MgGaAl4 (I41/amd) was studied in ML-DFT-r2SCAN, where its reflectivity (450 nm) equals 85 %.

Within ML-DFT-r2SCAN, TiTa<sub>2</sub>Pd (P4<sub>2</sub>/mmc) is found to have an interband ε<sub>2</sub> at 1.25 eV of 51.

Y6Si2Ag3Pt5 (R-3) was studied in ML-DFT-r2SCAN, where its small-sphere absorption in water over the 400–700 nm range equals 20 μm²/μm³.

TcNi<sub>6</sub>Se<sub>2</sub> (I4mm) was studied in ML-DFT-r2SCAN, where its reflectivity (633 nm) equals 63 %.

Within ML-DFT-r2SCAN, Nb2Mo4W3 (P21/c) is found to have an interband ε<sub>2</sub> at 5 eV of 23.

Within ML-DFT-r2SCAN, ordered Zn<sub>2</sub>PtGe<sub>0.5</sub>Si<sub>0.5</sub> (P-6m2) is found to have an inverse volume compressibility of 136 GPa.

TiFe<sub>2</sub>Ga<sub>5</sub> (I4/mmm) was studied in ML-DFT-r2SCAN, where its reflectivity (650 nm) equals 57 %.

Within ML-DFT-r2SCAN, ordered In<sub>1.75</sub>Al<sub>0.25</sub>O<sub>3</sub> (C2/c) (calculated at 300 K) is found to have a 100 × τ<sub>4ph</sub>⁻¹/τ<sub>total</sub>⁻¹ for heat-carrying modes of 3.3.